# ML estimates for known or invented materials (not calculations)

[ML-DFT-r2SCAN] calcium palladium magnesium silicide Ca₂Pd₃MgSi₄ (No. 115): ρ × λ (worst axis) = 18.7 ×10⁻¹⁶ Ω m²
[ML-DFT-r2SCAN] Ca₆Ni₃Ag₆Sn₂ intermetallic (No. 160): R at λ = 450 nm = 55.0 %
[ML-DFT-r2SCAN] CaGa₂Co₄Pb₂ intermetallic (No. 137): μ0M = 0.140 T
[ML-DFT-r2SCAN] tin neptunium oxide SnNpO₄ (No. 12): vibrational Helmholtz free energy at 1000 K = -235 meV/atom
[ML-r²SCAN+U shifted to the HSE06 gap] Mg₃Co(TeO₃)₄ (No. 88): ordinary-ray index of refraction at a wavelength of 589 nm = 2.01
[ML-DFT-r2SCAN] SrMg₁₁Al intermetallic (No. 12): ρλ = 18.1 ×10⁻¹⁶ Ω m²
[ML-DFT-r2SCAN] MnFe₂Co intermetallic (No. 225): minimum unscreened ħω_p over polarizations = 5.55 eV
[ML-r²SCAN+rVV10] a-(HfO₂)₀.₈₂₄(Nb₂O₅)₀.₁₄₇(Lu₂O₃)₀.₀₂₉ (remark: a learned potential made the glass): average bond length = 2.087 Å